Surrogate-model predictions

With ML-predicted HSE06, we obtain for the Al_Hf–N_i complex in ferroelectric orthorhombic HfO2 (remark: shallow levels aren't counted) a transition level above valence band (0/-1) of 3 eV.

With ML-predicted HSE06, we obtain for C on In's site next to Ge on Ga's site in CuAu-I ordered InGaAs2 (space group P-4m2) (an ordered alloy) (remark: shallow levels aren't counted) a transition level above valence band (+1/0) of 0.61 eV.

With ML-HSE06, we obtain for the Te_O–Ni_i complex in sinoite (Si2N2O) (remark: shallow levels aren't counted) a transition level above valence band (-1/-2) of 5.8 eV.

Calculations on B on In's site next to a vacancy of In in zinc-blende InP (space group F-43m) with estimated HSE06 (remark: shallow levels aren't counted) yield a transition level above valence band (0/-1) of 0.58 eV.

With ML-HSE06, we obtain for the Mg_Sn–F_i complex in tetragonal rutile SnO2 (remark: shallow levels aren't counted) a transition level above valence band (-2/-3) of 2.27 eV.

Calculations on the As_O–O_i complex in monoclinic HfZrO4 (space group #7) (chemically ordered alloy) with ML-predicted HSE06 (remark: shallow levels aren't counted) yield a transition level above valence band (-1/-3) of 3.18 eV.

Calculations on Sc on C's site next to interstitial O in 4H-SiC (space group P63mc) with ML-estimated HSE06 (remark: shallow levels aren't counted) yield a transition level above valence band (+1/0) of 1.53 eV.

With surrogate HSE06, we obtain for Mg on B's site next to interstitial C in BN (space group F-43m) (remark: shallow levels aren't counted) a transition level above valence band (0/-1) of 3.09 eV.

With ML-HSE06, we obtain for C on O's site next to S on O's site in cubic Y2O3 (space group Ia-3) (remark: shallow levels aren't counted) a transition level above valence band (+8/+6) of 0.21 eV.

With ML-HSE06, we obtain for the Al_Ga–Cu_Ga complex in β-Ga2O3 (space group #12) (remark: shallow levels aren't counted) a transition level above valence band (+1/0) of 0.59 eV.

With ML-predicted HSE06, we obtain for the Si_Zn–Ta_Zn complex in zinc-blende ZnTe (remark: shallow levels aren't counted) a transition level above valence band (+3/+1) of 0.88 eV.

With surrogate HSE06, we obtain for the O_Si–Cl_i complex in zircon-type ZrSiO4 (remark: shallow levels aren't counted) a transition level above valence band (-1/-2) of 4.85 eV.

Calculations on the C_N–N_i complex in α-GaN with ML-predicted HSE06 (remark: shallow levels aren't counted) yield a transition level above valence band (+2/0) of 1.38 eV.

Calculations on the As_N–C_i complex in wurtzite AlN (space group #186) with ML-HSE06 (remark: shallow levels aren't counted) yield a transition level above valence band (0/-1) of 3.82 eV.

Calculations on the B_Sn–Be_Sn complex in tetragonal SnO with surrogate HSE06 (remark: shallow levels aren't counted) yield a transition level above valence band (+1/0) of 0.32 eV.

Calculations on the N_Se–Sn_Zn complex in zinc-blende ZnSe (space group #216) with ML-estimated HSE06 (remark: shallow levels aren't counted) yield a transition level above valence band (+1/-1) of 1.98 eV.